Estimates, from a fitted model

Table. ML-estimated fundamental gap [electron volts].
KSmGeS₄ = 3.10
InSb₀.₀₂As₀.₉₈ = 0.37
Bi₀.₇₈Sr₀.₂₂Te = 0.17
Cu₂NiMo₀.₈W₀.₂O₆ = 2.05
Ca₂TmMoO₆ = 1.24
Al₀.₀₆In₀.₉₄Ag₁.₇₅Sb₅.₇₅Se₁₁ = 0.97
CsTa₀.₂Nb₀.₈WO₆ = 3.42
Cs4ZnSi2F14 = 8.94
Sc2Bi4S9 = 1.13
FeBiTe₃Cl₆O₃₀ = 2.89
Hg₀.₈Cd₀.₂I₂ = 2.55
Ga₂Se₀.₂₄Te₂.₇₆ = 1.14
K₂PdBr₂.₀₂Cl₁.₉₈ = 1.73
Ag0.04Ba0.96CuSF (P4/nmm) = 3.17
La₀.₂Y₀.₈H₁.₆O₀.₇ = 2.83
KNi₂Te₃ = 0.26
In₂FeS₃.₆₇Se₀.₃₃ = 1.35
Ni₂In₆H₄O₁₃ = 2.85
VAg₂I₂.₅₅Cl₀.₄₅O₁₁ = 2.46
Si₀.₉₈Ge₀.₀₂C = 2.82
Cs₂SnBr₄.₄Cl₁.₆ = 3.27
K₀.₂Bi₁.₈O₃ = 2.96
K₃MnBr₆PtCl₃ = 1.89
ZrH₆C₂S = 3.16
GdGeSb₂BrO₆ = 3.19
Li₂CoSn₃Se₈ = 1.03
NdH₇CSe₂NO₈ = 4.35
Ca₂In₂Fe₄Se₉ = 1.07
Rh₀.₃Pt₀.₇S₁.₉₆ = 0.87
V₂Co₂H₂O₉ = 1.79
CsSnCl₁.₂₅Br₁.₇₅ (Pm3̄m) = 2.21
Rb1.54Cu1.11Ti6.89O16 = 2.25